Surrogate-model predictions

With ML-r2SCAN+rVV10, we obtain for a film of cubic PtIn2 (110) on cubic TiRu (110) a work of separation of 3.75 J/m².
Calculations on Fm-3m Au(111) on Cmcm LaRh(001) with ML-r2SCAN+rVV10 yield a work of separation of 2.58 J/m².
Calculations on a film of cubic HfMo2 (111) on hexagonal ZrB2 (10-11) with ML-r2SCAN+rVV10 yield a work of separation of 4.8 J/m².
With ML-r2SCAN+rVV10, we obtain for a film of trigonal HfSe2 (0001) on orthorhombic InGaN2 (010) [wurtzite (10-10)] a work of separation of 0.53 J/m².
With ML-r2SCAN+rVV10, we obtain for a film of rhombohedral LaAlO3 (0001) on trigonal PbSb2O6 (11-20) a work of separation of 2.08 J/m².
Calculations on a film of cubic YRh2 (100) on hexagonal Zr (0001) with ML-r2SCAN+rVV10 yield a work of separation of 4.09 J/m².
Calculations on a film of cubic NbN (100) on orthorhombic Cu3Ge (001) with ML-r2SCAN+rVV10 yield a work of separation of 1.67 J/m².
Calculations on a film of cubic HfIr3 (111) on hexagonal Al5C3N (0001) with ML-r2SCAN+rVV10 (remark: this method failed a lab check: work of separation) yield a work of separation of 2.39 J/m².
With ML-r2SCAN+rVV10, we obtain for a film of orthorhombic NaMgF3 (101) on cubic AgCl (100) a work of separation of 0.72 J/m².
With ML-r2SCAN+rVV10, we obtain for I4/mmm K2MgH4(001) on C2/m As2Te3(100) a work of separation of 0.19 J/m².
With ML-r2SCAN+rVV10, we obtain for a film of cubic YB6 (111) on rhombohedral B13C2 (0001) a work of separation of 3.52 J/m².
With ML-r2SCAN+rVV10, we obtain for a film of cubic Mo3Si (100) on cubic Rh (110) a work of separation of 5.43 J/m².
Calculations on a film of tetragonal Na2HgO2 (001) on tetragonal CaWO4 (001) with ML-r2SCAN+rVV10 yield a work of separation of 0.36 J/m².
With ML-r2SCAN+rVV10, we obtain for Rh(001) on RuSi(110) (caesium chloride structure) (remark: this method has passed no lab check, and failed one on pairs that react) a work of separation of 4.52 J/m².
Calculations on a film of Cu (111) on delafossite-type PdCoO2 (01−12) with ML-r2SCAN+rVV10 (remark: this method has passed no lab check, and failed one on pairs that react) yield a work of separation of 2.13 J/m².
Calculations on a film of orthorhombic Pt3Ge2 (100) on cubic AuZn (111) with ML-r2SCAN+rVV10 yield a work of separation of 2.8 J/m².
With ML-r2SCAN+rVV10, we obtain for a film of W (110) [Im-3m] on tetragonal TiGa3 (101) a work of separation of 3.94 J/m².
Calculations on P63/mmc Co(0001) on Fm-3m K2Te(110) with ML-r2SCAN+rVV10 (remark: this method failed a lab check: work of separation) yield a work of separation of 0.86 J/m².
Calculations on a film of cubic Li (110) on tetragonal Hf3Si2 (110) with ML-r2SCAN+rVV10 yield a work of separation of 2.16 J/m².
With ML-r2SCAN+rVV10, we obtain for a film of Ni (001) on FeSi-type CoSi (110) (remark: this method has passed no lab check, and failed one on pairs that react) a work of separation of 4.18 J/m².
With ML-r2SCAN+rVV10, we obtain for a film of tetragonal In (101) on cubic Ac (100) a work of separation of 1.7 J/m².
Calculations on I4/mmm ZrH2(101) on Pm-3m Ti3AlN(100) with ML-r2SCAN+rVV10 yield a work of separation of 2.56 J/m².
With ML-r2SCAN+rVV10, we obtain for a film of monoclinic NbAs2 (001) on cubic KZnF3 (110) (remark: this method failed a lab check: work of separation) a work of separation of 1.13 J/m².
Calculations on a film of Nb (110) on TiSi-ended Mn5Si3-type Ti5Si3 (0001) with ML-r2SCAN+rVV10 (remark: this method has passed no lab check, and failed one on pairs that react) yield a work of separation of 3.99 J/m².
Calculations on a film of cubic LaMg (110) on rhombohedral LaAlO3 (11-20) with ML-r2SCAN+rVV10 (remark: this method failed a lab check: work of separation) yield a work of separation of 2.32 J/m².
With ML-r2SCAN+rVV10, we obtain for a film of cubic Ta3Al2C (110) on cubic SrPo (100) (remark: this method failed a lab check: work of separation) a work of separation of 1.1 J/m².
Calculations on a film of cubic LaPd3 (111) on cubic PtAl (111) with ML-r2SCAN+rVV10 yield a work of separation of 3.08 J/m².
Calculations on a film of orthorhombic YScO3 (001) on orthorhombic BaTiO3 (010) with ML-r2SCAN+rVV10 yield a work of separation of 2.76 J/m².
With ML-r2SCAN+rVV10, we obtain for a film of TiSi2 (021) [Cmcm] on cubic Rh2P (111) a work of separation of 2.98 J/m².
With ML-r2SCAN+rVV10, we obtain for Pm-3m LaMg(110) on Pnma PrScO3(001) (remark: this method failed a lab check: work of separation) a work of separation of 1.74 J/m².
With ML-r2SCAN+rVV10, we obtain for Cmcm ZrSi2(010) on Fm-3m Cu(111) a work of separation of 3.22 J/m².
With ML-r2SCAN+rVV10, we obtain for a film of cubic Bi2Ru2O7 (100) on cubic TmTl (100) a work of separation of 4.71 J/m².